Calculated results with some random noise added

We ran approximate HSE on the S_O-C_Si associate in quartz (silica) (space group No. 154) (remark: C_Si–S_O can rearrange into a lower defect) and found that its acceptor ionization energy (-/0) is 7.05 eV.